{"compound": "Ba₅LaSe₆", "space_group": "C2/m, no. 12", "method": "ML-r²SCAN+rVV10", "estimated bandgap [eV]": 0.00}